Properties predicted by machine learning for real and hypothetical materials (not calculations)

crystal	symmetry	method	intensity of the strongest IR band [km/mol]
rhombohedral K3B6O10Cl	R3m, #160	ML-r²SCAN	4344
monoclinic SrNiGe2O6	C2/c, #15	ML-r²SCAN+U and HSE06	985
orthorhombic KHgSb	Pnma, #62	ML-r²SCAN+rVV10 and r²SCAN	86
MnSbTe2H	Pnma	ML-r²SCAN+rVV10 and PBEsol+U	997
tetragonal CaMoO4	I41/a, #88	ML-r²SCAN	2188
Ca2FeH6	Fm-3m	ML-r²SCAN	4514
monoclinic ScV3O9	C2/c, #15	ML-r²SCAN	4709
tetragonal K4O3	P42/n, #86	ML-r²SCAN+rVV10 and r²SCAN	537